README: all listed values are machine-learned estimates of what the stated method would give and should not be cited as calculations or measurements. Some random noise has been added.

Based on ML-hybrid DFT (HSE06), the Eb (positive means attraction) for neutral defects for a pair made of a Ru interstitial and a N interstitial in 4H-SiC (P6₃mc) is estimated at 3.1 eV.
ML-DFT (r2SCAN) predicts the relaxed separation energy per unit area for an overlayer of Cr(110) on rutile-type GeO₂(110) with fluorine at a dose of 1.4e15 cm^-2 at the buried interface (remark: not checked against measurements) to be about 0.0 J m-2.
The ML-DFT (r2SCAN) value of the best-site segregation energy for a single cobalt interstitial at an interface site in the Hf₄CuSi₄/Si(001) stack (remark: an idealized interface) is -3.1 eV.
Going by ML-DFT (r2SCAN), the segregation energy for the TiAl (L10)/Si(110) heterointerface hosting a substitutional nitrogen atom (remark: an idealized interface) should be about -2.68 eV.
This section concerns Zr-terminated ZrB₂(0001) coated with Sb(0001), with 2.00 ML of chlorine at the boundary (remark: this method has passed no lab check, and failed one on pairs that react), whose relaxed work of separation in ML-r2SCAN+rVV10 is 0.7 J m-2.
In this work, the binding energy (positive if they attract) (between neutral defects) for the carbon–zirconium complex (C(Si)–Zrᵢ) in diamond cubic silicon at the ML-hybrid DFT (HSE06) level is about 0.4 eV.
Within the ML-DFT (r2SCAN) approximation, the bulk-to-interface transfer energy (dopant energy at the best interface site minus that in the semiconductor) for the C_i defect at the plane of contact between Na (bcc) and Ge(110) (remark: an idealized interface) takes the value -1.6 eV.
In the case of an extra zinc atom between lattice sites at the SiGe(001) face beneath a layer of Y₃Si₅ (AlB2 type with ordered vacancies) (remark: an idealized interface), the segregation energy from ML-DFT (r2SCAN) is about -2.14 eV.
Turning to one bismuth atom in place of a host Si atom at the junction of ZrVSi and Si(001) (remark: an idealized interface), the ML-DFT (r2SCAN) best-site segregation energy amounts to -0.68 eV.
The value we adopt for the ML-DFT (r2SCAN) interface segregation energy (referenced to the dopant inside the semiconductor, negative if the best interface site attracts it) of interstitial tungsten at the interface of La₅Si₃ (relaxed from COD 1531377) on Si(001) (remark: an idealized interface) is about -1.9 eV.
If you need the segregation energy (dopant energy at the best interface site minus that inside the semiconductor) for interstitial scandium in the interfacial region of V₅Si₃/Ge(001) (remark: an idealized interface), ML-DFT (r2SCAN) gives about -2.9 eV.
The short answer is that the ML-r2SCAN+rVV10 relaxed work of separation (cost per unit area of detaching the film, with the impurity on the more favourable face) for an overlayer of Cu(111) on corundum-type In₂O₃(0001) with 1/2 ML of hydrogen at the buried interface (remark: this method failed a lab check: a work of adhesion's change between two substrates) is about 0.9 J m-2.
Q: What is the ML-DFT (r2SCAN) relaxed work of separation (cost per unit area of detaching the film, with the impurity on the more favourable face) for Rh(111) on Si-terminated La₂SiO₅(010) with an amount of sulfur equivalent to 1/3 ML trapped beneath the film (remark: not checked against measurements)? A: about 0.24 J m-2.
ML-DFT (r2SCAN) interface segregation energy (lowest-energy interface site minus semiconductor bulk site) for Hf₂Ga₃ (relaxed from COD 1522706) on Si(110) with interstitial vanadium at the interface (remark: an idealized interface): -3.1 eV.
